Cu₃Zn₃Te₂O₁₂ [I2₁3] / ML-r²SCAN / hole mass 13 m_e
KNa₂ScBr₆ [R3], (101̄1) facet / ML-r2SCAN+rVV10 / surface energy 0.3 J/m2